Estimated by a model fitted to DFT

Calculations on the tetragonal CuAu(001)/α-MoGe2(100) interface with surrogate r2SCAN+rVV10 yield an ideal work of separation (W_sep) of 3.24 J/m2.